Estimates for ideal, clean interfaces

{"compound": "Ni (111)/TaSb2 (20-1) stack", "method": "ML-predicted r²SCAN+rVV10", "work of interfacial separation [J/m2]": 2.6}
{"compound": "PtAl (100)/MoGe2 (101) stack", "method": "ML-predicted r²SCAN+rVV10", "work of interfacial separation [J/m2]": 2.7}
{"compound": "InI (001)/RbTmS2 (10-11) stack", "method": "ML-predicted r²SCAN+rVV10", "work of interfacial separation [J/m2]": 0.5}
{"compound": "Ga (111)/AgGaTe2 (110) stack", "method": "ML-predicted r²SCAN+rVV10", "remark": "this method failed a lab check: work of separation", "work of interfacial separation [J/m2]": 0.8}
{"compound": "Pm-3n V3Sn(100) on R-3m PtCoO2(11-20)", "method": "ML-predicted r²SCAN+rVV10", "work of interfacial separation [J/m2]": 4}
{"compound": "PdSb2 (110)/CuInS2 (110) stack", "method": "ML-predicted r²SCAN+rVV10", "remark": "this method failed a lab check: work of separation", "work of interfacial separation [J/m2]": 1}
{"compound": "ScSi (010)/Pr2O2S (01-11) stack", "method": "ML-predicted r²SCAN+rVV10", "remark": "this method failed a lab check: work of separation", "work of interfacial separation [J/m2]": 1.3}
{"compound": "WB (001)/TaAs (103) stack", "method": "ML-predicted r²SCAN+rVV10", "work of interfacial separation [J/m2]": 2.3}
{"compound": "Ni (100)/ZrGe (110) stack", "method": "ML-predicted r²SCAN+rVV10", "work of interfacial separation [J/m2]": 3.4}
{"compound": "In6WO12 (11-20)/ThS2 (100) stack", "method": "ML-predicted r²SCAN+rVV10", "work of interfacial separation [J/m2]": 1}
{"compound": "MgB2 (10-11)/FeSi (110) stack", "method": "ML-predicted r²SCAN+rVV10", "remark": "this method failed a lab check: work of separation", "work of interfacial separation [J/m2]": 2.6}
{"compound": "I41/amd CaCrO4(101) on Fm-3m MgS(100)", "method": "ML-predicted r²SCAN+rVV10", "work of interfacial separation [J/m2]": 0.6}
{"compound": "ZrC (100)/ilmenite-type CaSnO3 (10-14) stack", "method": "ML-predicted r²SCAN+rVV10", "remark": "this method failed a lab check: work of separation", "work of interfacial separation [J/m2]": 1.5}
{"compound": "YPd3 (111)/Ag (100) stack", "method": "ML-predicted r²SCAN+rVV10", "work of interfacial separation [J/m2]": 2.5}
{"compound": "Be (0001) coating on TiSi-terminated Ti5Si3 (10−11)", "method": "ML-predicted r²SCAN+rVV10", "remark": "this method has passed no lab check, and failed one on pairs that react", "work of separation (WoS) [J/m2]": 2.6}
{"compound": "YH2 (111)/Ba4Ta2O9 (0001) stack", "method": "ML-predicted r²SCAN+rVV10", "remark": "this method failed a lab check: work of separation", "work of interfacial separation [J/m2]": 0.3}
{"compound": "Fd-3m NdPt2(110) on Pm-3m ScPt(110)", "method": "ML-predicted r²SCAN+rVV10", "work of interfacial separation [J/m2]": 2.9}
{"compound": "SmRh (111)/rhombohedral MoS2 (0001) stack", "method": "ML-predicted r²SCAN+rVV10", "remark": "this method failed a lab check: work of separation", "work of interfacial separation [J/m2]": 1.5}